Q: What does ML-r²SCAN+U and HSE06 give for Mg₂MnSnO₆ in #146?
A: The static dielectric constant κ is 12.4.

Q: What does ML-r²SCAN give for Hf₂ZrO₆ in #162?
A: The orientation-averaged linear expansion coefficient α(300 K) is 5.3 ppm/K.